Surrogate-model predictions

| compound | case | method | reaction energy gain for Sr_B(+1) + Cl_i(+1) → Sr_B–Cl_i(+2) [eV] |
|---|---|---|---|
| bulk hexagonal BN | 1NN complex of one Cl atom in an interstitial position with Sr occupying one B site | ML-HSE06 | 0.81 |